| Crystal | Space group | System | Method | Remark | Trap level E_t − E_v (+/0) [eV] |
|---|---|---|---|---|---|
| Sr2MgAs2 (strontium magnesium arsenide) | Cmc21 | Se on the As site | ML-r2SCAN+rVV10 with HSE06 band edges | further charges may be stable | 1.81 |
| Sr2In2O5 (strontium indium oxide) | Ima2 | Cl on the O site | ML-HSE06 | further charges may be stable | 2.29 |
| MnCO3 | Pnma | C antisite on the Mn site | ML-DD-RSH-CAM | further charges may be stable | 3.33 |
| SiC4N4H10 | P21 | H vacancy | ML-DD-RSH-CAM | further charges may be stable | 2.56 |
| Li5AlHF7 | P213 | F vacancy | ML-r2SCAN with HSE06 band edges | further charges may be stable | 5.71 |
| Ga15AlN16 | Im-3m | N vacancy | ML-HSE06 | further charges may be stable | 2.01 |
| CaH3C8S2N7 | P-1 | Zr on the S site | ML-HSE06 | further charges may be stable | 2.14 |
| Al6MoO12 (aluminum molybdenum oxide) | R-3 | interstitial O | ML-r2SCAN with HSE06 band edges | further charges may be stable | 1.27 |